{"formula": "monoclinic Ba2Y2O5", "sg": "C2/m", "case": "La_Y center", "xc": "ML-r2SCAN with HSE06 band edges", "remark": "further charges may be stable", "(0/−) level relative to the valence band maximum [eV]": 4.49}
{"formula": "triclinic Cs5InTa6F36", "sg": "P1", "case": "S_F center", "xc": "ML-r2SCAN with HSE06 band edges", "remark": "further charges may be stable", "(0/−) level relative to the valence band maximum [eV]": 2.72}